Formula  Symmetry  Theory  Result
cubic NbN(100)/cubic SrMg(111)  -  ML-r2SCAN+rVV10  minimum distance across the interface d_min 2.08 angstrom
PdAuZn  P4/nmm  ML-r2SCAN  plasma frequency along the direction where it is highest 7.41 eV
BaMg2FeH8  P-3m1  ML-r2SCAN  conduction-band effective mass along c 1.12 m₀
ZnIr5B4  P4/mmm  ML-r2SCAN  ε2 at 5 eV excluding the intraband (Drude) term 10.9
Ag2SiF6  P-31m  ML-r2SCAN with spin–orbit coupling  conduction-electron spin splitting 0.0 meV
ReSb7Te16F48  P1  ML-r2SCAN+rVV10 shifted to the HSE06 gap  589 nm refractive index 2.02
Si2O3Cl2  I213  ML-r2SCAN shifted to the HSE06 gap  ideal PCE at 0.5 μm absorber thickness (direct transitions only) 0.0 %
SrLaAgSe3  Pnma  ML-r2SCAN+rVV10  elastic constant C33 76 GPa
LaCu2Zn  R3m  ML-r2SCAN  wavelength of the reflectance dip 427 nm
LiHf2Si6N11  C2221  ML-r2SCAN  energy of cohesion 6.10 eV/atom
Ag2PrCl5  Pnma  ML-r2SCAN+rVV10  effective mass of holes in the c direction 4.5 m₀
C16H18O8Zn  C2  ML-r2SCAN  max. coupling kt² 1.41 %
Sr4Zn3Au3N2  Cmmm  ML-r2SCAN  absorption cross section per unit volume of a small sphere in water from 700 to 1350 nm 9.8 μm²/μm³
Cd2GeTe4  I-42m  ML-HSE06  bandgap calculated with spin–orbit coupling (SOC) 1.32 eV
YLaGa3  Pnma  ML-r2SCAN  ε2 at 0.75 eV excluding the intraband (Drude) term 33.9
In0.125Al0.8125Ga0.0625As0.6875P0.3125–InxAl1−xP (x = 0.3125) heterointerface, coherently strained to (001)-oriented GaAs  -  ML-HSE06 with spin–orbit coupling  predicted bandgap of In0.3125Al0.6875P 2.09 eV